Surrogate-model predictions for materials that may not exist (not calculations)

ML-r2SCAN+rVV10 predicts that C11H11Br2NO5 (P-1, No. 2) has a mean electron mass of 8 electron masses.
ML-HSE06, on the structure from r2SCAN+U gives CaCrP2O7 (Cc) an electronic permittivity in HSE06 of 2.7.
ML-hybrid DFT (HSE06) gives BiMnPbO6 (Pc, No. 7) an estimated band gap of 0.8 eV.
ML-r2SCAN with HSE06 band edges gives the Tb_Sr defect in Ba6SrZr(BO3)6 (R-3, No. 148) (remark: further charges may be stable; 4f levels left out) a transition level above valence band (+1/0) of 4.7 eV.
ML-HSE06 + spin-orbit coupling gives Hg0.3125Mg0.6875Te/Cd0.4375Mg0.5625Te on Cd0.4375Mg0.5625Te(001) (remark: this method failed a lab check) an electron barrier from the first layer into the second of 0.4 eV.
ML-r2SCAN with HSE06 band edges predicts that a La5Si3/ZnSe(001) Schottky junction (remark: this method failed a lab check) has an electron barrier of 0.3 eV.
ML-r2SCAN+rVV10 predicts that the (221) surface of Y3AlPo6 (Cmc21) has a surface energy of 0.4 J/m².
ML-r2SCAN+rVV10 predicts that ordered Cd0.5Mg0.5Te (Pmn2_1, No. 31) has a hole mass of 0.7 m_e.
ML-DFT (r2SCAN) gives AgGaGeO4 (R3c) a static permittivity of 5.3.
ML-r2SCAN+rVV10 gives SnSe2 monolayer in contact with Cu(110) a unrelaxed work of separation of 3.7 J/m².
ML-DFT (r2SCAN) gives an amorphous SiO2/HfO2 stack with an oxide layer whose cations are 75% ytterbium and 25% niobium (remark: a learned potential made the glass; this method failed a lab check; the HfO2 is largely crystalline) a threshold shift of -0.13 V.
ML-DFT (r2SCAN) gives the C49H26(111) surface (P1, No. 1) (from the bulk band edges) an ionization potential of 4.8 eV.